Surrogate-model predictions for possibly hypothetical materials (not calculations)

ML-r²SCAN+rVV10 gives benitoite-type BaTiSi3O9(0001)/cubic Si(100) a dipole-induced potential shift at the interface of -0.38 eV.
ML-r²SCAN+rVV10 predicts that P63/mmc MoTe2(0001) on P42/mnm SnO2(110) has a dipole-induced potential shift at the interface of -1.24 eV.
ML-r²SCAN+rVV10 gives rhombohedral TlBiTe2(01-12)/monoclinic Ga2O3(100) a dipole-induced potential shift at the interface of -0.25 eV.
ML-r²SCAN+rVV10 predicts that hexagonal CdSe(0001)A/rhombohedral Al4C3(0001) has a dipole-induced potential shift at the interface of 0.65 eV.
ML-r²SCAN+rVV10 gives CrB-type NiB(010)/antifluorite Na2Te(111) a dipole-induced potential shift at the interface of 2.36 eV.
ML-r²SCAN+rVV10 predicts that rhombohedral Bi2Se3(0001)/tetragonal K2MgH4(001), coincidence cell 2 has a dipole-induced potential shift at the interface of 0.93 eV.
ML-r²SCAN+rVV10 gives P42/mnm ZnF2(100) on P-3m1 CaMg2As2(0001) a dipole-induced potential shift at the interface of 1.39 eV.
ML-r²SCAN+rVV10 gives monoclinic Nb2Se(001)/cubic Na2S(111) a dipole-induced potential shift at the interface of 1.28 eV.
ML-r²SCAN+rVV10 gives P-31m Ta2N(10-10) on Fm-3m MgSe(100) a dipole-induced potential shift at the interface of 0.86 eV.
ML-r²SCAN+rVV10 gives monoclinic ScTaO4(110)/tetragonal TmOI(001) a dipole-induced potential shift at the interface of 0.37 eV.
ML-r²SCAN+rVV10 predicts that rock-salt ThP(100)/cubic ZrO2(111) has a dipole-induced potential shift at the interface of -0.55 eV.
ML-r²SCAN+rVV10 predicts that trigonal MgO2H2(0001)/β-PbF2(111) has a dipole-induced potential shift at the interface of -0.86 eV.